Estimated by a model fitted to DFT

[ML-predicted r2SCAN+rVV10] tetragonal TaP (001)/fluorite-type PtIn2 (111) stack: work of separation = 3.12 J/m²
[ML-predicted r2SCAN+rVV10] orthorhombic FeAl3Si2 (001)/cubic InP (110) stack (remark: this method failed a lab check: work of separation): work of separation = 1.83 J/m²
[ML-predicted r2SCAN+rVV10] tetragonal RbN3 (001)/tetragonal BaTiO3 (100) stack: work of separation = 0.62 J/m²
[ML-predicted r2SCAN+rVV10] Sr (111)/KBr (110) (rock salt type) interface (remark: this method failed a lab check: a work of adhesion's change between two substrates): work of separation = 0.34 J/m²
[ML-predicted r2SCAN+rVV10] P42/mnm SnO2(101) on Fm-3m Mg2Sn(111): work of separation = 1.81 J/m²
[ML-predicted r2SCAN+rVV10] hexagonal PtSb (10-10)/cubic Nb3Al2C (110) stack: work of separation = 2.8 J/m²
[ML-predicted r2SCAN+rVV10] P21/c MoO2(010) on P4/nmm PrOI(001) (remark: this method failed a lab check: work of separation): work of separation = 0.23 J/m²
[ML-predicted r2SCAN+rVV10] monoclinic ZrTe3 (10-1)/orthorhombic YSi (001) stack: work of separation = 1.38 J/m²
[ML-predicted r2SCAN+rVV10] hexagonal ZrB2 (0001)/tetragonal Hf2Si (211) stack: work of separation = 5.02 J/m²
[ML-predicted r2SCAN+rVV10] Cu3Au-type VIr3 (110)/cubic Ba3SnO (110) stack: work of separation = 2.08 J/m²
[ML-predicted r2SCAN+rVV10] AgMg (110)/SnO (001) (litharge type) interface (remark: this method failed a lab check: a work of adhesion's change between two substrates): work of separation = 0.49 J/m²
[ML-predicted r2SCAN+rVV10] Fm-3m TiN(100) on P3121 Te(10-10) (remark: this method failed a lab check: work of separation): work of separation = 0.72 J/m²
[ML-predicted r2SCAN+rVV10] cubic YZn (111)/B35 CoSn (0001) stack: work of separation = 3.47 J/m²
[ML-predicted r2SCAN+rVV10] hexagonal Be (10-11)/tetragonal K2PtCl4 (100) stack (remark: this method failed a lab check: work of separation): work of separation = 0.22 J/m²
[ML-predicted r2SCAN+rVV10] cubic Ca (100)/hexagonal Nb2GaC (0001) stack: work of separation = 2.13 J/m²
[ML-predicted r2SCAN+rVV10] Fm-3m Rb2Se(111) on R-3m Ba3P2O8(0001): work of separation = 0.74 J/m²